Rough figures, taken from calculations and perturbed at random.

Property: electron barrier; system: TiN(001) on ScPO4(100) (zircon structure); approximate r2SCAN+rVV10 with HSE06 band edges value: about 0.6 eV.
When Tl(0001) on ZrO2(111) (baddeleyite structure) is treated with approximate r2SCAN+rVV10 with HSE06 band edges, the electron barrier is about 0.59 eV.
The value we adopt for the approximate r2SCAN with HSE06 band edges electron barrier of the TiAl3/GaN(10-10) contact (remark: this method failed its lab check) is 0.55 eV.
In this work, the electron barrier for Ni2In3 on diamond(111) (remark: this method failed its lab check) at the approximate r2SCAN with HSE06 band edges level is about 3.56 eV.
This section concerns the CoAl/Ge(111) contact (remark: this method failed its lab check), whose electron barrier in approximate r2SCAN with HSE06 band edges is 0.8 eV.
Here the electron barrier for the ZrN(100)/Gd3NbO7(010) interface (remark: this method failed a lab check: a barrier's change between two metals on one substrate; 4f levels left out) is given by approximate r2SCAN+rVV10 with HSE06 band edges as 0.84 eV.
As for HfNi2Ga on diamond(001) (remark: this method failed its lab check), the electron barrier with approximate r2SCAN with HSE06 band edges comes out at 4.11 eV.
According to approximate r2SCAN with HSE06 band edges, the electron barrier for the CuTe/AlN(10-10) contact (remark: this method failed its lab check) equals 2.98 eV.
For the electron barrier for the Mo/AlAs(110) contact (remark: this method failed a lab check: a barrier's change between two contacts on one III–V crystal; this method failed a lab check: a barrier's change between two nitrides or other such compounds on Si or Ge), the approximate r2SCAN with HSE06 band edges value is 1.25 eV.
The electron barrier for the TiSi2(021) [Cmcm]/cubic HfO2(110) interface (remark: this method failed a lab check: a barrier's change between two metals on one substrate), according to approximate r2SCAN+rVV10 with HSE06 band edges, is 1.16 eV.
The table lists the approximate r2SCAN with HSE06 band edges electron barrier for the TiNi/4H-SiC(0001) contact (remark: this method failed its lab check) as 0.79 eV.
When the MoGe2(001)/Cu2CdGeS4(110) interface (remark: this method failed a lab check: a barrier's change between two metals on one substrate) is treated with approximate r2SCAN+rVV10 with HSE06 band edges, the electron barrier is 0.94 eV.
What does approximate r2SCAN+rVV10 with HSE06 band edges give for the electron barrier of C2/m NbSb2(10-1) on P42/mnm Bi2MgO6(101) (remark: this method failed a lab check: a barrier's change between two metals on one substrate)? about -0.96 eV.
